Estimates, from a fitted model

For each compound: ML-estimated bulk modulus [GPa]; ML-estimated highest zone-centre phonon frequency [cm-1]; ML-estimated enthalpy of formation [eV/atom]; ML-estimated mean atomic volume [Å³]; ML-estimated Debye temperature θ_D [K]
Pt0.2Rh0.8 | 266, 221, 0.01, 14.01, 416
Pb2 Rh1 Yb1 | 75, 173, -0.51, 23.2, 156
LaOs1.8Ir0.2Al9.74 | 114, 423, -0.46, 17.23, 397
Fe0.96Co0.04 | 160, 312, 0.01, 11.78, 461
Ge1 Mg1 Te3 | 30.1, 299, -0.47, 30.4, 188
Sm2Hf2O7 | 175, 768, -3.84, 13.51, 459
ScBe13 | 115, 834, -0.19, 9.08, 1104
O6 Ru1 Ta1 Tb1 | 164, 810, -2.70, 12.23, 416
NiPAu | 148, 372, -0.25, 14.07, 231
Pd3 Sb2 | 120, 197, -0.52, 18.09, 198
Ca2 La2 S5 | 61, 330, -2.42, 24.9, 297
B2 Ba1 H8 | 21.7, 2363, -0.38, 10.97, 297
Sc0.5Zr0.2F3.8 | 17.2, 760, -2.85, 14.80, 281
Tm2MgAl2O7 | 194, 790, -3.65, 10.36, 595
F4 Sc1 Tl1 | 53, 507, -3.42, 15.86, 266
K2Mg3SnAs4 [P-3m1] | 34.0, 298, -0.65, 26.8, 263
Sb5 Te6 | 38.0, 164, -0.12, 31.9, 167
Co3 P2 S8 | 35.9, 617, -0.48, 19.04, 278
CsCrSe2 | 43.7, 258, -1.02, 26.3, 216
TaO3 | 148, 967, -2.91, 12.17, 413
CaNi3P | 122, 367, -0.67, 13.88, 345
Li0.99MoO0.8S1.2 | 103, 608, -1.51, 13.11, 417
Cd3 Eu1 S4 | 58, 279, -1.18, 23.9, 232
Ba2 Cl12 Hf1 Pt2 | 23.2, 367, -1.84, 27.0, 160